Surrogate-model predictions

Within ML-r²SCAN+rVV10, Hf2Te(001) on top of BaMg2Bi2(10-11) (remark: this method failed a lab check: work of separation) is found to have a W_sep of 0.7 J/m2.

Within ML-r²SCAN+rVV10, zinc(0001) on top of gallium arsenide (111)A (remark: this method failed a lab check: work of separation) is found to have a W_sep of 1 J/m2.

P63/mmc CrSb(10-10) on Fm-3m YSe(100) was studied in ML-r²SCAN+rVV10, where its W_sep equals 1.2 J/m2.

FeAl6(100) on top of ZrCoBi(110) was studied in ML-r²SCAN+rVV10 (remark: this method failed a lab check: work of separation), where its W_sep equals 2.5 J/m2.

Within ML-r²SCAN+rVV10, YMg(110) on top of Sr3SnO(100) is found to have a W_sep of 1.4 J/m2.

ZrRu(100) on top of ruthenium dioxide (110) was studied in ML-r²SCAN+rVV10, where its W_sep equals 6 J/m2.

Fm-3m Ni(111) on Pm-3m YPd3(111) was studied in ML-r²SCAN+rVV10, where its W_sep equals 3.4 J/m2.

Within ML-r²SCAN+rVV10, the O-ended delafossite-type PtCoO2(01−11)–lead(111) interface (remark: this method has passed no lab check, and failed one on pairs that react) is found to have a W_sep of 1.7 J/m2.

Within ML-r²SCAN+rVV10, Im-3m Mo(100) on P-6m2 ZrTe(11-20) is found to have a W_sep of 3 J/m2.

Within ML-r²SCAN+rVV10, Pm-3m CoGa(110) on Fm-3m ErAs(100) is found to have a W_sep of 1.8 J/m2.

Within ML-r²SCAN+rVV10, the N-ended ε-Fe2N-type ditantalum nitride (0001)–zirconium(0001) interface (remark: this method has passed no lab check, and failed one on pairs that react) is found to have a W_sep of 4.6 J/m2.

body-centered cubic tungsten(110) on top of calcium monophosphide (10-10) was studied in ML-r²SCAN+rVV10 (remark: this method failed a lab check: work of separation), where its W_sep equals 2.9 J/m2.

Within ML-r²SCAN+rVV10, aluminum carbide (0001) on top of K2MgH4(001) is found to have a W_sep of 0.4 J/m2.

AuSn(10-11) on top of rhombohedral indium monoselenide (0001) was studied in ML-r²SCAN+rVV10 (remark: this method failed a lab check: work of separation), where its W_sep equals 0.4 J/m2.

platinum digermanide (110) on top of HoRh(111) was studied in ML-r²SCAN+rVV10, where its W_sep equals 3.1 J/m2.

titanium carbide (100) on top of manganese antimonide (10-11) was studied in ML-r²SCAN+rVV10, where its W_sep equals 2.2 J/m2.